# Output of a DFT surrogate for materials that may not exist (not simulated directly)

ML-r²SCAN with HSE06's shift predicts that amorphous Ge53Se33Te14 (remark: a learned potential made the glass; this method failed a lab check) has an estimated optical gap E_opt from Tauc extrapolation of 0.55 eV. ML-r²SCAN with HSE06's shift gives amorphous 47.8Y2O3·29.2Al2O3·23HfO2 (remark: a learned potential made the glass; this method failed a lab check) an estimated optical gap E_opt from Tauc extrapolation of 5.62 eV. ML-r²SCAN with HSE06's shift predicts that a-Ga25Ge6Te32Se37 (remark: a learned potential made the glass; this method failed a lab check) has an estimated optical gap E_opt from Tauc extrapolation of 0.93 eV. ML-r²SCAN with HSE06's shift gives amorphous 81SiO2·19CaO (remark: a learned potential made the glass; this method failed a lab check) an estimated optical gap E_opt from Tauc extrapolation of 6.87 eV. ML-r²SCAN with HSE06's shift predicts that amorphous Hf56Mg23Zr21 oxide (remark: a learned potential made the glass; this method failed a lab check) has an estimated optical gap E_opt from Tauc extrapolation of 5.42 eV. ML-r²SCAN with HSE06's shift gives amorphous 22B2O3·42.7TiO2·19.5HfO2·15.9SiO2 (remark: a learned potential made the glass; this method failed a lab check) an estimated optical gap E_opt from Tauc extrapolation of 4.40 eV. ML-r²SCAN with HSE06's shift gives amorphous Bi65Ti21Zr14 oxide (remark: a learned potential made the glass; this method failed a lab check) an estimated optical gap E_opt from Tauc extrapolation of 3.43 eV. ML-r²SCAN with HSE06's shift gives a-B0.53Ge0.47O0.85N0.59 (remark: a learned potential made the glass; this method failed a lab check) an estimated optical gap E_opt from Tauc extrapolation of 4.09 eV. ML-r²SCAN with HSE06's shift predicts that a-As44Te21Se27S8 (remark: a learned potential made the glass; this method failed a lab check) has an estimated optical gap E_opt from Tauc extrapolation of 1.11 eV. ML-r²SCAN with HSE06's shift predicts that amorphous 73.9Ga2O3·26.1TiO2 (remark: a learned potential made the glass; this method failed a lab check) has an estimated optical gap E_opt from Tauc extrapolation of 4.01 eV. ML-r²SCAN with HSE06's shift gives amorphous Ti67Se33 oxide (remark: a learned potential made the glass; this method failed a lab check) an estimated optical gap E_opt from Tauc extrapolation of 3.94 eV. ML-r²SCAN with HSE06's shift predicts that amorphous 42.2TiO2·17.4Ta2O5·33.5HfO2·6.8Y2O3 (remark: a learned potential made the glass; this method failed a lab check) has an estimated optical gap E_opt from Tauc extrapolation of 4.35 eV.